Estimates, from a fitted model

Columns: ML-estimated band gap E_g [eV]; ML-estimated nanoindentation hardness [HV]; ML-estimated volume per atom [Å³]; ML-estimated bulk modulus B [GPa]
Sr0.7Eu0.3Cl2 4.0 102 27.9 35.4
BBr3Cl3Dy 4.6 112 29.7 12.6
Cd3.97Ca0.03BiB3O10 3.1 566 12.20 106
GeLi2O4Sr 5.7 541 11.79 87
Ba2NdO6P 5.4 713 14.83 122
Mo0.69W0.31S1.8Se0.2 1.9 577 17.97 57
DySe0.1S0.9Br 3.1 195 28.2 31.1
AgCuS3Zr 1.4 205 19.59 56
cubic Cs2AgBi0.23Sb0.77Br6 (#225) 2.1 78 35.8 23.1
AsRbS4Sn 2.2 73 27.6 17.3
CdLiPS4 3.3 234 22.0 32.8
Ba3Dy2P2.8As1.2S16 3.0 222 24.9 34.5
Al2AsBa2CaP3 1.3 427 25.5 51
monoclinic NSTa (#14) 1.6 1003 14.65 178
SrAlPO 2.7 684 18.87 81
orthorhombic Cl6SSn4 (#44) 2.9 56 26.7 24.7
Pb3Sc2Cu2S2O5 2.0 315 15.68 76
InHg4As2.71Br3.29 1.7 110 28.0 25.9
Ca5S0.95O0.05Se4 3.9 234 25.4 54
AsEu4OSb 0.75 319 27.9 52
Ag2La2S9Sb2 1.8 188 23.5 43.9
Rb0.15K0.85TlO 1.8 121 23.8 23.9
K5MoNO4 2.8 186 19.67 31.6
BiNdOSe2 0.73 200 23.9 64